Estimates for ideal, clean interfaces

Crystal & Theory & Remark & Work of separation [J/m^2] \\
\hline
ZnF$_{2}$(101) with a TmIn$_{3}$(111) overlayer & surrogate r2SCAN+rVV10 & this method failed a lab check: work of separation & 1.11 \\
Fm-3m La(111) on I4/mcm CuAl2(211) & surrogate r2SCAN+rVV10 & - & 2.58 \\